Surrogate-model predictions

formula & theory & work of interfacial separation [J m-2] \\
\hline
film of hexagonal NiAs(10-11) on cubic NbO(100) & ML-r2SCAN+rVV10 & 3.37 \\
film of cubic Rb2PtCl6(100) on rhombohedral Al2O3(01-12) & ML-r2SCAN+rVV10 & 0.32 \\